ML estimates for known or invented materials (not simulated directly).

We ran ML-r²SCAN+rVV10 on monolayer BiOCl on Pd(110) and found that its unrelaxed work of separation is 0.83 J/m².
We ran ML-r²SCAN+rVV10 on SbSe3Tl (space group R3m) and found that its mean electron effective mass is 0.230 m_e.
We ran ML-DFT (r2SCAN) on the interchange of one Mo atom and one Fe atom in Fe2Mo4N (space group Fd-3m) (charge: 0) and found that its energy to exchange two nearby atoms is 0.84 eV.
When the (010) surface of LaThSi2 (space group Cmcm) is calculated with ML-DFT (r2SCAN), the work function is 2.34 eV.
We ran ML-DFT (r2SCAN) on SiO2/HfO2 (amorphous, oxide dipole layer with B/Ca = 75/25) (remark: a learned potential made the glass; this method failed a lab check; the HfO2 is largely crystalline) and found that its threshold shift is -0.463 V.
When CuEuNdS3 (space group Pnma) is calculated with ML-DFT (r2SCAN), the mean electron effective mass is 0.81 m_e.
When GdO4Ta (space group I4_1/a) is calculated with ML-DFT (r2SCAN), the electronic permittivity is 4.29.
We ran ML-DFT (PBEsol) on the AlMgSc3(170) surface (space group Cmcm) and found that its surface energy is 1.34 J/m2.
When Ag15Ir15S32Se2 (space group P2/m) is calculated with ML-DFT (r2SCAN), the bulk modulus is 105 GPa.
We ran ML-hybrid DFT (HSE06) on substitutional titanium on the aluminum site in AlAsCdSe (space group R3m) (remark: further charges may be stable) and found that its transition level above valence band (+1/0) is 0.77 eV.
We ran ML-r²SCAN+U+rVV10 on the (013) surface of LiTiO2 (space group Fddd) and found that its ionization energy is 2.57 eV.
When KMnS3Sc (space group Cmcm) is calculated with ML-r²SCAN+rVV10, the bulk modulus is 36.7 GPa.
We ran ML-r²SCAN+rVV10 with HSE06 band edges on a Ni(001) coating on BaO(001) and found that its electron barrier is 1.14 eV.
When the interchange of one Mn atom and one Ta atom in MnTa2 (space group I4/mcm) (charge: 0) is calculated with ML-DFT (r2SCAN), the energy to exchange two nearby atoms is 1.42 eV.
We ran ML-DFT (r2SCAN) on ScNbCN (space group R3m) (remark: without LO-TO splitting) and found that its highest zone-center phonon frequency is 661 cm-1.
We ran ML-r²SCAN+rVV10 on the O10TaV3(001) surface (space group P-4m2) and found that its ionization energy is 7.83 eV.
When Hf3AuN (space group Pm-3m) is calculated with ML-r²SCAN+rVV10, the formation energy is -1.04 eV/atom.
We ran ML-r²SCAN+rVV10 on trirutile MgSb2O6(100)/tetragonal SnO2(100) (remark: this method failed a lab check) and found that its work of separation is 3.33 J/m².
When Hf3Ag4B2 (space group P-62m) is calculated with ML-DFT (r2SCAN), the plasma frequency is 3.29 eV.
We ran ML-hybrid DFT (HSE06) on O vacancy in CsHf4O7N (space group C2/c) (remark: further charges may be stable) and found that its transition level above valence band (+1/0) is 3.44 eV.
We ran ML-DFT (r2SCAN) on the interchange of one Cu atom and one Nd atom in CuFe6K3NdO13 (space group Pna2_1) (charge: 0) and found that its energy to exchange two nearby atoms is 1.93 eV.
We ran ML-r²SCAN with hybrid band edges on amorphous Hf2Ta2O9 on a SiGe substrate (remark: a learned potential made the glass; this method failed a lab check) and found that its electron barrier is 1.38 eV.
When Co2HgI9V3 (space group P4/mmm) is calculated with ML-r²SCAN+U+rVV10, the predicted band gap is 0.99 eV.
We ran ML-r²SCAN+rVV10 with HSE06 band edges on monoclinic HfTe3(10-1)/monoclinic Ag2ZnSiO4(010) (remark: this method failed a lab check) and found that its electron barrier is 0.38 eV.
We ran ML-r²SCAN with HSE06's shift on amorphous Si70Al15Sn15 oxide (remark: a learned potential made the glass; this method failed a lab check) and found that its predicted Tauc gap is 4.79 eV.
We ran ML-r²SCAN+rVV10 on CsSr2Br5 (space group Immm) and found that its mean electron effective mass is 0.46 m_e.
We ran ML-hybrid DFT (HSE06) on MgS6TeTi (space group P4_2nm) and found that its predicted band gap is 0.76 eV.
We ran ML-DFT (r2SCAN) on the Fe2Mn2Si4TiZr(3-2-11) surface (space group P-3) and found that its surface energy is 2.00 J/m2.
We ran ML-DFT (r2SCAN) on non-crystalline In2O3-SnO2-SiO2 (molar ratio 29:36.1:34.8) (remark: a learned potential made the glass) and found that its static dielectric constant is 12.1.
We ran ML-hybrid DFT (HSE06) on CeH4K (space group Pnma) and found that its electronic permittivity is 3.77.
When BiGa2Y6 (space group Immm) is calculated with ML-DFT (r2SCAN), the predicted band gap is 0.00 eV.
We ran ML-r²SCAN with HSE06 band edges on the NbCrN/AlN(0001) metal-semiconductor junction (remark: this method failed a lab check) and found that its electron barrier is 2.95 eV.